Output of a DFT surrogate for known or invented materials (not calculations).

| Compound | Functional | Remark | Work of separation [J/m²] |
|---|---|---|---|
| MnPt (101) on a monoclinic Ga₂O₃ (100) substrate | ML-r2SCAN+rVV10 | this method failed a lab check | 1.19 |
| Pnma NiSi(011) on P42/mnm TiO2(100) | ML-r2SCAN+rVV10 | this method failed a lab check | 1.22 |
| Fdd2 Sr3P4(110) on I4/mmm SrO2(001), fit 2 | ML-r2SCAN+rVV10 | this method failed a lab check | 0.97 |
| NiBr₂ (0001) on a GaAs (111)B substrate, fit 2 | ML-r2SCAN+rVV10 | this method failed a lab check | 0.25 |
| FeNi (100) on a Sc₂O₂S (0001) substrate | ML-r2SCAN+rVV10 | this method failed a lab check | 1.45 |
| AlSb (111)A on a MgGeP₂ (001) substrate | ML-r2SCAN+rVV10 | this method failed a lab check | 1.69 |
| I-42d CuInSe2(110) on I-42m Cu2HgGeS4(001) | ML-r2SCAN+rVV10 | this method failed a lab check | 0.53 |
| Pt₂Si (101) on a ZrAl₃ (001) substrate | ML-r2SCAN+rVV10 | this method failed a lab check | 3.33 |
| Cr₂AlC (0001) on a TiSi (001) substrate | ML-r2SCAN+rVV10 | this method failed a lab check | 4.27 |
| hexagonal CdS (112̄0) on an YCuS₂ (001) substrate | ML-r2SCAN+rVV10 | this method failed a lab check | 0.51 |
| cubic C (100) on a PbSe (110) substrate | ML-r2SCAN+rVV10 | this method failed a lab check | 1.44 |
| Pd₂Si (101̄0) on an IrO₂ (110) substrate | ML-r2SCAN+rVV10 | this method failed a lab check | 2.78 |
| InSb (110) on a RbLaO₂ (101̄4) substrate, fit 2 | ML-r2SCAN+rVV10 | this method failed a lab check | 0.40 |
| KF (100) on a Cu₂O (110) substrate | ML-r2SCAN+rVV10 | this method failed a lab check | 0.82 |
| Ag₂SeO₄ (001) on a LaTaO₄ (100) substrate | ML-r2SCAN+rVV10 | this method failed a lab check | 1.02 |
| Sn (101) on a Si₃Ge (210) [diamond structure (310)] substrate | ML-r2SCAN+rVV10 | this method failed a lab check | 1.54 |